Estimated by a model fitted to DFT

crystal  theory  remark  work of separation [J/m²]
NbPd3(112) (I4/mmm)/tantalum phosphide (001) (I41md)  ML-estimated r²SCAN+rVV10  -  4.62
hafnium tritelluride (001) (P21/m)/Ta2Ni(101) (I4/mcm)  ML-estimated r²SCAN+rVV10  -  2.68
Nb3Si2(110) (P4/mbm)/Pt6Si5(001) (P21/m)  ML-estimated r²SCAN+rVV10  -  4.03
zirconium nitride (100) (Fm-3m)/ruthenium ditelluride (100) (Pa-3)  ML-estimated r²SCAN+rVV10  this method failed a lab check: work of separation  1.74
iron(110) (Im-3m)/hafnium carbide (100) (Fm-3m)  ML-estimated r²SCAN+rVV10  -  3.02
Pm-3m LaZn(110) on I-43m Pd16S7(110)  ML-estimated r²SCAN+rVV10  -  3.43
potassium tetrachloroplatinate (100) (P4/mmm)/TlErS2(0001) (R-3m)  ML-estimated r²SCAN+rVV10  -  0.36
Bi2Al4O9(010) (Pbam)/boron phosphide (110) (F-43m)  ML-estimated r²SCAN+rVV10  -  0.69
Fm-3m Pt(110) on P-6m2 WN(10-12)  ML-estimated r²SCAN+rVV10  -  5.83
CZTS(001) (I-4)/copper tantalum sulfide (100) (P-43m)  ML-estimated r²SCAN+rVV10  -  1.24
P-62m Pd2Ge(11-21) on Fd-3m LaPt2(111)  ML-estimated r²SCAN+rVV10  -  2.9
V3Sb(110) (Pm-3n)/cadmium tin arsenide (110) (I-42d)  ML-estimated r²SCAN+rVV10  this method failed a lab check: work of separation  3.43